Predictions of a model fitted to DFT for known or invented materials.

## CuTaO₃ [R3̄, no. 148]
ML-r2SCAN+SOC results
r2SCAN band gap with spin-orbit coupling: 1.57 eV

## Te₂In₂Ge₅ [P4/mmm, no. 123]
ML-DFT (r2SCAN) results
ε2^inter(0.5 eV): 70

## SrCa(O₂)(OH)₂ [P2/m, no. 10], T = 300 K
ML-DFT (r2SCAN) results
coherence contribution to lattice thermal conductivity in percent: 14.2

## MgHgGa₄S₈ [P4̄, no. 81]
ML-hybrid DFT (HSE06) results
estimated energy gap including spin-orbit interaction: 3.06 eV

## NiCuP [P4/nmm, no. 129]
ML-DFT (r2SCAN) results
ρ0λ product: 8.8 ×10⁻¹⁶ Ω m²

## Hf₂IrB₂ [Immm, no. 71]
ML-DFT (r2SCAN) results
formation energy with SOC: -0.89 eV atom⁻¹

## Ti5Co8Rh2Zn5 [I4/mmm]
ML-DFT (r2SCAN) results
magnitude of the spin polarisation of the Fermi-level density of states: 0.2 %

## Na8As2Te [Ima2]
ML-DFT (r2SCAN) results
estimated band-gap deformation potential dE_g/d ln V: -2.75 eV